Crystal & Space group & System & Functional & Remark & Ionization energy [eV] \\
\hline
FrSbBi$_{2}$O$_{6}$ & Pmn2$_{1}$ & (010) surface plane & ML-r2SCAN+rVV10 & - & 4.3 \\
Cs$_{3}$CePu$_{2}$S$_{6}$ & C2/m & (110) surface plane & ML-r2SCAN+rVV10 & - & 2.2 \\
K$_{2}$TaNbO$_{6}$ & Cm & (001) surface plane & ML-r2SCAN meta-GGA & - & 4.9 \\
Li$_{2}$HfO$_{3}$ & C2/c & (021) surface plane & ML-r2SCAN meta-GGA & - & 5.9 \\
LaInS$_{3}$ & Pnma & (100) surface plane & ML-r2SCAN meta-GGA & - & 6.2 \\
CdIn$_{2}$Se$_{4}$ & Pnma & (100) surface plane & ML-r2SCAN+rVV10 & - & 6.1 \\
Bi$_{3}$AsS$_{6}$ & R$\bar{3}$m & (0001) surface plane & ML-r2SCAN+rVV10 & - & 6.3 \\
BaZrO3 & R-3 & (22-43) surface & ML-r2SCAN meta-GGA & - & 4.8 \\
LiSr$_{3}$AlSb$_{2}$Se$_{2}$ & P2$_{1}$/c & (100) surface plane & ML-r2SCAN meta-GGA & - & 3.6 \\
Au$_{2}$GeSeS$_{2}$ & Cmc2$_{1}$ & (100) surface plane & ML-r2SCAN+rVV10 & - & 5.9 \\
Zn5TeSe4 & P3m1 & (11-20) surface & ML-r2SCAN+rVV10 & - & 5.6 \\
Sr$_{4}$ZrTi$_{3}$Hf$_{4}$O$_{20}$ & P$\bar{1}$ & (110) surface plane & ML-r2SCAN meta-GGA & - & 6.1 \\
Ag$_{3}$In(AsO$_{4}$)$_{2}$ & C2/m & (11$\bar{2}$) surface plane & ML-r2SCAN meta-GGA & - & 6.2 \\
zircon-type NdVO$_{4}$ & - & (100) surface plane & ML-r2SCAN meta-GGA & 4f levels left out & 7.4 \\
K$_{2}$HgTe & Fm$\bar{3}$m & (111) surface plane & ML-r2SCAN+rVV10 & - & 3.6 \\
KBaPdTaO$_{6}$ & Pnnm & (010) surface plane & ML-r2SCAN+rVV10 & - & 5.5 \\